Within ML-r2SCAN+rVV10, KIn3Se4 (F-43m) is found to have an effective mass (holes) of 0.9 m_e.
Within ML-r2SCAN+rVV10, monoclinic O₃H₄F₂CuN₂S (P2₁/c, no. 14) is found to have an effective mass (holes) of 10 m_e.